A fitted model's guesses (not first-principles results):

ML-r2SCAN predicts that CaAl6Ga6Ni6 [P21] has an electrical resistivity at 300 K of 22.5 μΩ cm.

ML-HSE06 gives Si0.89Sr0.11O1.52N0.25 glass (remark: a learned potential made the glass) an estimated bandgap energy with band tails included of 4.71 eV.

ML-r²SCAN+rVV10 predicts that Lu0.62Ge0.38O0.79N0.6 glass (remark: a learned potential made the glass) has an energy of formation ΔE_f of -2.19 eV/atom.

ML-r²SCAN+rVV10 predicts that CaO–B2O3–SiO2 glass (60.2 mol% CaO, 13.6 mol% B2O3, 26.1 mol% SiO2) (remark: a learned potential made the glass) has a Young's modulus of 68 GPa.